In place of calculations or measurements, all entries below give a machine-learned model's estimate of what the named method would yield. Some random noise has been added.

The ML-HSE06 prediction for the pair binding strength (energy by which the neutral pair lies below its separate neutral constituents) of N at an interstitial site and the Cr-on-Si substitution in adjacent positions in the SiGe, ordered as zinc blende (the real alloy is random) lattice is 2.1 eV.
With ML-HSE06, the total cluster binding energy for a vacancy decorated with three Bi and one B on adjacent substitutional sites in silicon (remark: all defects neutral) is about 6.6 eV.
ML-HSE06 | interstitial N bound to a vacancy with three In on neighbouring lattice sites in Si (Fd-3m) (remark: all defects neutral) | stepwise interstitial binding energy | 3.4 eV
Going by ML-HSE06, the neutral complex binding energy for the first-neighbour pair formed by an extra S atom between lattice sites and the Co interstitial in silicon should be 1.46 eV.
The ML-HSE06 result for the pair stabilization energy (energy saved by combining two neutral defects into a neutral complex) of substitutional Cu on the Ge site as a nearest neighbour of Cr on the Ge sublattice in SiGe, ordered as zinc blende (the real alloy is random) is 0.54 eV.
Entry for a pair of adjacent defects in SiGe, ordered as zinc blende (the real alloy is random) comprising F substituting for Si and Ba on the Si sublattice: ML-HSE06 pairing energy (isolated neutral defects minus neutral pair, positive if bound) = 2.28 eV.
In the case of the 1NN complex of the Hf_i defect with substitutional Sr on the Ge site in Ge, the binding energy (cost of moving the two defects far apart, all species neutral) from ML-HSE06 is 2.7 eV.
In the case of SiGe with C at a site normally held by Ge sitting right next to a single W interstitial (remark: all defects neutral), the defect-pair binding energy from ML-HSE06 is 0.5 eV.
For one Ru atom in place of a host Ge atom immediately neighbouring a single Na interstitial in Ge (Fd-3m), we find the ML-HSE06 complex binding energy (sum of the two neutral formation energies minus that of the neutral pair) to be about 0.9 eV.
The incremental binding energy (separate cluster and interstitial minus the combined complex, all neutral) obtained with ML-HSE06 for the defect in Ge made by adding an extra Hf atom between lattice sites to a monovacancy with three Bi substituted in its first shell is about 1.49 eV.
Evaluating the binding energy (separated minus paired, all defects neutral) for Ge at a site normally held by Si next to In on the Si sublattice in silicon with ML-HSE06 gives about 0.3 eV.
If ML-HSE06 is used for B at an interstitial site bound to the In4V complex in Si (Fd-3m), the resulting sequential binding energy (energy with which the preformed neutral cluster holds one further neutral interstitial) is 1.57 eV.
Using ML-HSE06, we find that the attachment energy (one extra neutral interstitial joining a neutral cluster, positive if bound) for germanium containing the Cl_i defect attached to a single Si2V defect is 3.2 eV.
If you need the stepwise interstitial binding energy for the W interstitial attached to the dopant-decorated vacancy C3V in silicon (remark: all defects neutral), ML-HSE06 gives about 3.4 eV.
